Surrogate-model predictions

We ran estimated r2SCAN+rVV10 on a B1 HoAs(100)/cubic Ge(110) stack (remark: this method failed a lab check: work of separation) and found that its work of separation is 1.16 J/m². When a cubic ZrRu(100)/hexagonal Tb(0001) stack is calculated with estimated r2SCAN+rVV10, the work of separation is 4.27 J/m². When a Chevrel-phase Mo3Te4(10-11)/α-GaF3(01-12) stack is calculated with estimated r2SCAN+rVV10 (remark: this method failed a lab check: work of separation), the work of separation is 0.51 J/m². We ran estimated r2SCAN+rVV10 on a MAX-phase Zr2InN(0001)/cubic SrPd2(111) stack and found that its work of separation is 2.43 J/m². When a cubic YP(100)/trigonal Sc2C(0001) stack is calculated with estimated r2SCAN+rVV10, the work of separation is 1.94 J/m². When a hexagonal Sr(0001)/hexagonal Hf3Al3C5(0001) stack is calculated with estimated r2SCAN+rVV10, the work of separation is 1.58 J/m². We ran estimated r2SCAN+rVV10 on a cubic LuNiSb(110)/monoclinic TiS3(001) stack and found that its work of separation is 1.36 J/m². When a cubic Ni3Ge(110)/CsCl-type TiRe(110) stack is calculated with estimated r2SCAN+rVV10, the work of separation is 5.36 J/m². When a tetragonal Mo5Ge3(110)/half-Heusler TaRuSb(110) stack is calculated with estimated r2SCAN+rVV10 (remark: this method failed a lab check: work of separation), the work of separation is 3.33 J/m². We ran estimated r2SCAN+rVV10 on a tetragonal WSi2(001)/scheelite ZrGeO4(001) stack (remark: this method failed a lab check: work of separation) and found that its work of separation is 2.14 J/m². When a cubic ScSe(100)/cubic GaAs(110) stack is calculated with estimated r2SCAN+rVV10 (remark: this method failed a lab check: work of separation), the work of separation is 1.01 J/m². When an orthorhombic K2PtS2(011)/cubic Ge(111) stack is calculated with estimated r2SCAN+rVV10, the work of separation is 0.58 J/m². We ran estimated r2SCAN+rVV10 on an orthorhombic Sc2Se3(001)/B3 BeTe(110) stack and found that its work of separation is 0.97 J/m². We ran estimated r2SCAN+rVV10 on a Cu3Au-type HfIr3(110)/orthorhombic PtSi(101) stack and found that its work of separation is 4.49 J/m². We ran estimated r2SCAN+rVV10 on a tetragonal TaO2(110)/rhombohedral Sb2TeSe2(0001) stack (remark: this method failed a lab check: work of separation) and found that its work of separation is 0.55 J/m². We ran estimated r2SCAN+rVV10 on Fm-3m ThSe(100) on Pm-3m BaSnO3(100) (remark: this method failed a lab check: work of separation) and found that its work of separation is 4.14 J/m². We ran estimated r2SCAN+rVV10 on an orthorhombic BaPd(111)/cubic HfN(100) stack and found that its work of separation is 1.34 J/m². We ran estimated r2SCAN+rVV10 on a B1 HoS(100)/rhombohedral La4Ti3O12(10-14) stack (remark: this method failed a lab check: work of separation) and found that its work of separation is 1.3 J/m². We ran estimated r2SCAN+rVV10 on a tetragonal YB4(100)/hexagonal NbN(10-10) stack and found that its work of separation is 2.1 J/m². We ran estimated r2SCAN+rVV10 on the Sb(0001)/B-terminated rhombohedral MoB2-type MoB2(0001) interface (remark: this method has passed no lab check, and failed one on pairs that react) and found that its work of separation is 0.82 J/m². We ran estimated r2SCAN+rVV10 on a face-centered cubic Al(111)/bct In(001) stack and found that its work of separation is 1.17 J/m². When C2/m CoGe(100) on Fm-3m TbN(100) is calculated with estimated r2SCAN+rVV10 (remark: this method failed a lab check: work of separation), the work of separation is 1.85 J/m². We ran estimated r2SCAN+rVV10 on an orthorhombic Ti6Ge5(110)/trigonal Ti6O(10-10) stack and found that its work of separation is 3.92 J/m². We ran estimated r2SCAN+rVV10 on a B32 LiGa(111)/hexagonal Pt2B(0001) stack and found that its work of separation is 2.43 J/m².